Surrogate-model predictions

Calculations on Fd-3m LuRh2(100) on P42/n Hf3Ge(100) with ML-predicted r2SCAN+rVV10 yield a work of separation of 4.72 J/m².
Calculations on tetragonal TaNi2 (110) grown on trigonal Sm2O2Se (01-11) with ML-predicted r2SCAN+rVV10 (remark: this method failed a lab check: work of separation) yield a work of separation of 1.87 J/m².